Predictions of a model fitted to DFT for real and hypothetical materials (not calculations)

[ML-r²SCAN+rVV10] amorphous Sn59Ga25Zn16 oxide (remark: a learned potential made the glass): material density = 6.22 g/cc